Approximate values: calculated results with some random noise added.

The pair binding energy for neutral defects (positive = bound) for a Si dopant on a Zr site neighboring H in an interstitial position in baddeleyite (ZrO2), according to approximate DFT-HSE06, is 0.94 eV.
Question: For N on Si's site next to a vacancy of Si in diamond cubic Si (Fd-3m), what is the pair binding energy for neutral defects (positive = bound) in approximate DFT-HSE06? Answer: about 2.53 eV.
In approximate DFT-HSE06, the pair binding energy for neutral defects (positive = bound) associated with a substitutional In atom neighboring a substitutional S atom in diamond cubic Si (Fd-3m, No. 227) is 1.7 eV.
For a Ga dopant on a Si site neighboring a Mg dopant on a Si site in 4H-SiC (P63mc, No. 186), the pair binding energy for neutral defects (positive = bound) expected from approximate DFT-HSE06 is about 0.30 eV.
Entry for a Cd dopant on an In site neighboring a Zn dopant on an In site in cubic InP (F-43m, No. 216) (remark: the host may rearrange around Cd_In–Zn_In(0)): approximate DFT-HSE06 pair binding energy for neutral defects (positive = bound) = about 0.21 eV.
For a W dopant on a Mo site neighboring a Mo vacancy defect in molybdenite (MoS2) (P63/mmc, No. 194), the approximate DFT-HSE06 pair binding energy for neutral defects (positive = bound) is about -0.50 eV.
If you need the pair binding energy for neutral defects (positive = bound) for Hf on Y's site next to Hf on Y's site in cubic Y2O3 (Ia-3), approximate DFT-HSE06 gives 0.65 eV.
As for Nb on W's site next to P on Se's site in 2H-WSe2 (P63/mmc), the pair binding energy for neutral defects (positive = bound) with approximate DFT-HSE06 comes out at about 0.12 eV.
If approximate DFT-HSE06 is used for H in an interstitial position neighboring H in an interstitial position in 2H-MoS2, the resulting pair binding energy for neutral defects (positive = bound) is about 2.19 eV.
In the approximate DFT-HSE06 description of a F dopant on a N site neighboring a Ga vacancy defect in wurtzite GaN, the pair binding energy for neutral defects (positive = bound) is about 5.1 eV.
Based on approximate DFT-HSE06, the pair binding energy for neutral defects (positive = bound) for a Si dopant on an In site neighboring an O self-interstitial in cubic In2O3 is estimated at 1.0 eV.
The value we adopt for the approximate DFT-HSE06 pair binding energy for neutral defects (positive = bound) of interstitial H next to interstitial O in β-Si3N4 (P63/m) is about 3.49 eV.
